amorphous As25Ge8Si7Se32Te28 | ML-r2SCAN+D3 (remark: a learned potential made the glass) | predicted bandgap without tail states: 1.37 eV
non-crystalline Si24.1Sr6.7Mg4.4Ti1.9O63 | ML-HSE (remark: a learned potential made the glass) | predicted band gap including tail states: 4.78 eV